Approximate values: calculated results with some random noise added.

The approximate HSE number for the (2-/3-) triple acceptor level below the conduction band of substitutional C on the Si site next to an O vacancy in quartz (SiO$_2$) (P3$_2$21) (remark: some electrons of C_Si–v_O(-3) may be the host's own; C_Si–v_O(-3) may not be converged) is -0.56 eV.
What does approximate HSE give for the (0/2-) transition level below the conduction band of Ca on Zr's site in monoclinic ZrO2 (P21/c) (remark: the host may rearrange around Ca_Zr(0))? 4.14 eV.
Within approximate HSE, the (+/0) donor level below the conduction band for La on Al's site next to Mg on Al's site in α-Al2O3 (R-3c) (remark: the host may rearrange around La_Al–Mg_Al(+1)) comes to 7.1 eV.
Method: approximate HSE; property: (+/0) donor level below the conduction band; structure: O on C's site next to interstitial N in 4H-SiC (P63mc) (remark: O_C–N_i(+1) can rearrange into a lower defect; O_C–N_i(0) can rearrange into a lower defect; O_C–N_i can rearrange into a lower defect); value: about 0.77 eV.
The predicted (2+/+) double donor level below the conduction band for substitutional Al on the Hf site next to substitutional F on the O site in ferroelectric orthorhombic HfO$_2$ (remark: the host may rearrange around Al_Hf–F_O(+2)), using approximate HSE, is about 5.5 eV.
For reference, the approximate HSE (0/2-) transition level below the conduction band for a B-on-N antisite defect next to a N-on-B antisite defect in hexagonal BN is 2.94 eV.
In this work, the (0/-) acceptor level below the conduction band for a Ga-on-As antisite defect next to substitutional S on the As site in ZB GaAs at the approximate HSE level is 0.86 eV.
For substitutional Ge on the Si site next to a N vacancy in β-Si$_3$N$_4$ (P6$_3$/m), the (+/0) donor level below the conduction band at the approximate HSE level of theory is about 3.03 eV.
Approximate HSE predicts the (0/-) acceptor level below the conduction band for substitutional F on the S site next to substitutional P on the S site in 2H-MoS$_2$ to be 0.2 eV.
Our approximate HSE estimate of the (-/2-) double acceptor level below the conduction band for C on O's site next to Ta on Hf's site in monoclinic HfO2 (P21/c) is about 0.3 eV.
Method: approximate HSE; property: (0/2-) transition level below the conduction band; structure: interstitial H next to interstitial H in monoclinic ZrO2 (P21/c); value: 0.65 eV.
The approximate HSE prediction for the (2+/+) double donor level below the conduction band of substitutional Al on the Zr site next to an O vacancy in HfZrO$_4$ (Pc, ordered alloy structure) is about 4.89 eV.
With approximate HSE, the (+/0) donor level below the conduction band for Li on Al's site next to a vacancy of N in wurtzite AlN (P63mc) is about 3.7 eV.
For reference, the approximate HSE (+/0) donor level below the conduction band for substitutional Mg on the Hf site next to substitutional W on the Hf site in HfZrO$_4$ (Pc, ordered alloy structure) is 4.49 eV.
In the case of C on O's site next to Ta on Hf's site in HfO2 (Pca21) (remark: some electrons of C_O–Ta_Hf(-5) may be the host's own; C_O–Ta_Hf(-5) may not be converged), the (3-/5-) transition level below the conduction band from approximate HSE is about 0.76 eV.
According to approximate HSE, the (3+/0) transition level below the conduction band for substitutional C on the N site next to substitutional Sc on the Al site in wurtzite AlN equals about 5.15 eV.
The (-/2-) double acceptor level below the conduction band that approximate HSE assigns to an O vacancy in Si$_2$N$_2$O (Cmc2$_1$) is about 0.59 eV.
